melt-quenched amorphous Ta<sub>0.47</sub>Y<sub>0.21</sub>Si<sub>0.21</sub>La<sub>0.11</sub>O<sub>2.075</sub>
functional: ML-DFT-r2SCAN
remark: a learned potential made the glass
formation energy per atom: -3.2 eV atom⁻¹

melt-quenched amorphous Al<sub>0.56</sub>Si<sub>0.4</sub>Sc<sub>0.04</sub>O<sub>1.7</sub>
functional: ML-DFT-r2SCAN
remark: a learned potential made the glass
formation energy per atom: -3.0 eV atom⁻¹

melt-quenched amorphous As<sub>0.23</sub>Se<sub>0.21</sub>S<sub>0.56</sub>
functional: ML-r²SCAN+D3
remark: a learned potential made the glass
formation energy per atom: 0.0 eV atom⁻¹

amorphous Y47Al31Si22 oxide
functional: ML-DFT-r2SCAN
remark: a learned potential made the glass
formation energy per atom: -3.4 eV atom⁻¹

melt-quenched amorphous As<sub>0.14</sub>Sb<sub>0.27</sub>Se<sub>0.26</sub>S<sub>0.33</sub>
functional: ML-r²SCAN+D3
remark: a learned potential made the glass
formation energy per atom: -0.1 eV atom⁻¹

melt-quenched amorphous Al<sub>0.21</sub>Ga<sub>0.09</sub>Se<sub>0.56</sub>S<sub>0.14</sub>
functional: ML-r²SCAN+D3
remark: a learned potential made the glass
formation energy per atom: -0.6 eV atom⁻¹

melt-quenched amorphous Al<sub>0.57</sub>Si<sub>0.2</sub>Ta<sub>0.17</sub>Ti<sub>0.06</sub>O<sub>1.8</sub>
functional: ML-DFT-r2SCAN
remark: a learned potential made the glass
formation energy per atom: -3.0 eV atom⁻¹

melt-quenched amorphous La<sub>0.59</sub>Si<sub>0.41</sub>O<sub>1.705</sub>
functional: ML-DFT-r2SCAN
remark: a learned potential made the glass
formation energy per atom: -3.4 eV atom⁻¹

melt-quenched amorphous YSiO<sub>x</sub>N<sub>y</sub> (Y:Si = 53:47, O:N = 91:9)
functional: ML-DFT-r2SCAN
remark: a learned potential made the glass
formation energy per atom: -3.2 eV atom⁻¹

amorphous Y36Sr34Si30 oxide
functional: ML-DFT-r2SCAN
remark: a learned potential made the glass
formation energy per atom: -3.4 eV atom⁻¹

melt-quenched amorphous SiYO<sub>x</sub>N<sub>y</sub> (Si:Y = 79:21, O:N = 65:35)
functional: ML-DFT-r2SCAN
remark: a learned potential made the glass
formation energy per atom: -2.4 eV atom⁻¹

melt-quenched amorphous As<sub>0.16</sub>Se<sub>0.84</sub>
functional: ML-r²SCAN+D3
remark: a learned potential made the glass
formation energy per atom: 0.1 eV atom⁻¹

melt-quenched amorphous Ga<sub>0.1</sub>Mg<sub>0.05</sub>Ge<sub>0.24</sub>Se<sub>0.61</sub>
functional: ML-r²SCAN+D3
remark: a learned potential made the glass
formation energy per atom: -0.4 eV atom⁻¹

melt-quenched amorphous Ga<sub>0.13</sub>Ge<sub>0.02</sub>Se<sub>0.17</sub>S<sub>0.68</sub>
functional: ML-r²SCAN+D3
remark: a learned potential made the glass
formation energy per atom: -0.1 eV atom⁻¹

amorphous Se86Y14 oxide
functional: ML-DFT-r2SCAN
remark: a learned potential made the glass
formation energy per atom: -1.7 eV atom⁻¹

amorphous As15Sb13Se72
functional: ML-r²SCAN+D3
remark: a learned potential made the glass
formation energy per atom: 0.0 eV atom⁻¹

amorphous Ge13Sb32Te55
functional: ML-r²SCAN+D3
remark: a learned potential made the glass
formation energy per atom: 0.0 eV atom⁻¹

melt-quenched amorphous SiYO<sub>x</sub>N<sub>y</sub> (Si:Y = 51:49, O:N = 68:32)
functional: ML-DFT-r2SCAN
remark: a learned potential made the glass
formation energy per atom: -2.7 eV atom⁻¹

melt-quenched amorphous Ge<sub>0.12</sub>Si<sub>0.11</sub>S<sub>0.77</sub>
functional: ML-r²SCAN+D3
remark: a learned potential made the glass
formation energy per atom: -0.3 eV atom⁻¹

melt-quenched amorphous Ga<sub>0.11</sub>Ge<sub>0.18</sub>Te<sub>0.15</sub>Se<sub>0.56</sub>
functional: ML-r²SCAN+D3
remark: a learned potential made the glass
formation energy per atom: -0.2 eV atom⁻¹

amorphous As22Sb17Ge8Se33Te20
functional: ML-r²SCAN+D3
remark: a learned potential made the glass
formation energy per atom: 0.0 eV atom⁻¹

amorphous As33Ge19Si12Te23Se13
functional: ML-r²SCAN+D3
remark: a learned potential made the glass
formation energy per atom: 0.0 eV atom⁻¹

melt-quenched amorphous Ge<sub>0.06</sub>Sb<sub>0.13</sub>Se<sub>0.36</sub>S<sub>0.45</sub>
functional: ML-r²SCAN+D3
remark: a learned potential made the glass
formation energy per atom: 0.0 eV atom⁻¹

melt-quenched amorphous Ta<sub>0.36</sub>Si<sub>0.33</sub>Al<sub>0.31</sub>O<sub>2.025</sub>
functional: ML-DFT-r2SCAN
remark: a learned potential made the glass
formation energy per atom: -3.0 eV atom⁻¹

melt-quenched amorphous Ge<sub>0.14</sub>Si<sub>0.16</sub>Te<sub>0.55</sub>Se<sub>0.15</sub>
functional: ML-r²SCAN+D3
remark: a learned potential made the glass
formation energy per atom: 0.0 eV atom⁻¹

amorphous Al70Si30 oxide
functional: ML-DFT-r2SCAN
remark: a learned potential made the glass
formation energy per atom: -3.0 eV atom⁻¹

amorphous As51Al49 oxynitride with 22% N
functional: ML-DFT-r2SCAN
remark: a learned potential made the glass
formation energy per atom: -2.1 eV atom⁻¹

amorphous TiO2/Y2O3-doped SiO2 (9.2 mol% TiO2 and 2 mol% Y2O3)
functional: ML-DFT-r2SCAN
remark: a learned potential made the glass
formation energy per atom: -3.0 eV atom⁻¹

melt-quenched amorphous Ga<sub>0.09</sub>Ge<sub>0.24</sub>As<sub>0.34</sub>Te<sub>0.28</sub>Se<sub>0.05</sub>
functional: ML-r²SCAN+D3
remark: a learned potential made the glass
formation energy per atom: 0.0 eV atom⁻¹

melt-quenched amorphous Ga<sub>0.15</sub>Si<sub>0.06</sub>S<sub>0.79</sub>
functional: ML-r²SCAN+D3
remark: a learned potential made the glass
formation energy per atom: -0.3 eV atom⁻¹

melt-quenched amorphous SiAlTaScO<sub>x</sub>N<sub>y</sub> (Si:Al:Ta:Sc = 49:28:13:10, O:N = 69:31)
functional: ML-DFT-r2SCAN
remark: a learned potential made the glass
formation energy per atom: -2.4 eV atom⁻¹

melt-quenched amorphous Ga<sub>0.57</sub>Te<sub>0.43</sub>
functional: ML-r²SCAN+D3
remark: a learned potential made the glass
formation energy per atom: -0.3 eV atom⁻¹